Surrogate-model predictions

{"formula": "β-Ga2O3", "sg": "C2/m", "case": "Mo_Ga-Ta_Ga pair", "xc": "ML-HSE06", "remark": "shallow levels aren't counted", "thermodynamic +3/+2 level above the valence band [eV]": 2.4}
{"formula": "rutile SnO2", "case": "substitutional S on the O site and a single H interstitial side by side", "xc": "surrogate HSE06", "complex binding energy, S_O(0) + H_i(+1) → S_O–H_i(+1) [eV]": 0.16}
{"formula": "MoS2", "case": "Ta atom at an interstitial site carrying total charge +1, bulk 2H", "xc": "ML-predicted HSE06", "migration barrier [eV]": 1.49}
{"formula": "hexagonal La2O3", "case": "Ge-on-La substitution as a nearest neighbour of the Mn_La substitutional defect", "xc": "ML-estimated HSE06", "binding energy (positive if they attract) (Fermi level at the conduction band's bottom) [eV]": -0.49}
{"formula": "α-quartz SiO2", "case": "nearest-neighbor pair of I substituting for O and Fe on the Si site", "xc": "ML-predicted HSE06", "pair binding energy at total charge -1 [eV]": 1.11}
{"formula": "wurtzite GaN", "sg": "P63mc", "case": "substitutional tantalum on the gallium sublattice paired with an extra, interstitial nitrogen atom", "xc": "ML-predicted HSE06", "fixed-charge binding energy for Ta_Ga(+1) + N_i(0) → Ta_Ga–N_i(+1) [eV]": 2.13}
{"formula": "sphalerite (ZnS)", "case": "Al atom occupying a Zn site next to Ta substituting for Zn", "xc": "surrogate HSE06", "remark": "shallow levels aren't counted", "ε(+2/+1) − E_V [eV]": 2.46}
{"formula": "WSe2", "case": "H atom at an interstitial site carrying total charge -1, bulk 2H", "xc": "surrogate HSE06", "migration barrier [eV]": 0.99}
{"formula": "Hf0.5Zr0.5O2 in hafnia's polar orthorhombic form, with Hf and Zr in alternate (001) planes", "case": "vacancy on the Zr sublattice adjacent to Al substituting for Zr", "xc": "surrogate HSE06", "pair binding energy (Al_Zr(-1) + v_Zr(-2) → Al_Zr–v_Zr(-3)) [eV]": 0.64}
{"formula": "rutile TiO2", "case": "interstitial Cr atom [+2]", "xc": "ML-estimated r2SCAN", "kinetic barrier to long-range diffusion [eV]": 1.48}
{"formula": "3C-SiC", "case": "F atom at an interstitial site [+1]", "xc": "estimated r2SCAN", "migration enthalpy [eV]": 2.34}
{"formula": "tetragonal SrTiO3", "case": "complex of Mg in place of one Ti atom and a S atom occupying an O site", "xc": "ML-HSE06", "fixed-charge binding energy for Mg_Ti(-2) + S_O(0) → Mg_Ti–S_O(-2) [eV]": 0.05}
{"formula": "zinc-blende BAs", "case": "one Cu atom in an interstitial position as a nearest neighbour of an empty As lattice site", "xc": "estimated HSE06", "complex binding energy with E_F at the valence band's top [eV]": 1.16}
{"formula": "monoclinic HfO2", "case": "extra, interstitial Na atom beside P substituting for Hf", "xc": "ML-estimated HSE06", "remark": "shallow levels aren't counted", "transition level above valence band (+2/0) [eV]": 3.82}
{"formula": "α-SnO", "case": "Mo_Sn substitution next to a K_i interstitial", "xc": "estimated HSE06", "Fermi-level-dependent binding energy at the conduction band's bottom [eV]": 0.14}
{"formula": "cubic Sc2O3", "case": "Ti in place of one Sc atom beside F at an O site", "xc": "estimated HSE06", "remark": "shallow levels aren't counted", "thermodynamic charge transition level (+1/0) from the valence band [eV]": 4.49}
{"formula": "zinc-blende CdTe", "case": "diffusing He interstitials, q = 0", "xc": "ML-HSE06", "rate-limiting migration barrier [eV]": 0.5}
{"formula": "YF3", "sg": "Pnma", "case": "Te hopping via vacancies, orthorhombic, on F's site, paired with a vacancy of F, charge 0", "xc": "ML-predicted r2SCAN", "hopping barrier for long-range diffusion [eV]": 1.91}
{"formula": "zinc-blende InP", "sg": "F-43m", "case": "O_i interstitial beside zirconium on the indium site", "xc": "estimated HSE06", "reaction energy gain for Zr_In(+1) + O_i(0) → Zr_In–O_i(+1) [eV]": 0.39}
{"formula": "w-AlN", "case": "Mg on Al's site next to Ta on Al's site", "xc": "ML-HSE06", "remark": "shallow levels aren't counted", "position of the +1/0 level above the VBM [eV]": 4.05}
{"formula": "Si2N2O", "sg": "Cmc21", "case": "Ga_Si-Sc_Si complex", "xc": "surrogate HSE06", "binding energy in the neutral charge state [eV]": 0.45}
{"formula": "ZrO2", "sg": "P42/nmc", "case": "Ca_Zr + V_Zr complex carrying total charge -6, tetragonal", "xc": "estimated HSE06", "diffusion barrier [eV]": 3.02}
{"formula": "wurtzite ZnO", "sg": "P63mc", "case": "zirconium substituting for zinc paired with an extra, interstitial hydrogen atom", "xc": "surrogate HSE06", "binding energy (Fermi level at the valence band's top) [eV]": -0.9}
{"formula": "zinc-blende GaAs", "sg": "F-43m", "case": "complex of substitutional copper on the gallium sublattice and lanthanum on the gallium site", "xc": "ML-estimated HSE06", "binding energy (positive if they attract) (between neutral defects) [eV]": 0.25}
{"formula": "diamond-cubic Ge", "case": "1NN complex of P occupying one Ge site with the O-on-Ge substitution", "xc": "ML-estimated HSE06", "binding energy (positive if they attract) (between neutral defects) [eV]": 1.32}
{"formula": "α-quartz GeO2", "case": "1NN complex of the Sc-on-Ge substitution with Zn on the Ge sublattice", "xc": "surrogate HSE06", "binding energy of the complex formed via Sc_Ge(-1) + Zn_Ge(-2) → Sc_Ge–Zn_Ge(-3) [eV]": -1.47}
{"formula": "c-In2O3", "case": "B_In-C_i pair", "xc": "ML-estimated HSE06", "remark": "shallow levels aren't counted", "+4/+2 level below the conduction band minimum [eV]": 0.9}
{"formula": "MgO", "sg": "Fm-3m", "case": "complex of an As_Mg substitution and zirconium on the magnesium site", "xc": "ML-HSE06", "remark": "shallow levels aren't counted", "energy of the +3/+1 transition above the valence band top [eV]": 3.91}
{"formula": "α-Al2O3", "case": "Nb on the Al sublattice as a nearest neighbour of P occupying one O site", "xc": "ML-predicted HSE06", "remark": "shallow levels aren't counted", "position of the 0/-1 level above the VBM [eV]": 5.76}
{"formula": "fluorite CaF2", "case": "Nb occupying one Ca site and Hf at a site normally held by Ca side by side", "xc": "surrogate HSE06", "remark": "shallow levels aren't counted", "+5/+4 thermodynamic level (from VBM) [eV]": 2.68}
{"formula": "CuAu-type InGaAs2", "case": "Ag_Ga-Ba_In pair, an ordered alloy", "xc": "ML-predicted HSE06", "binding energy in the neutral charge state [eV]": 0.39}
{"formula": "Si", "case": "Ni_Si + V_Si complex in charge state +1, diamond-cubic", "xc": "estimated r2SCAN", "diffusion barrier [eV]": 1.17}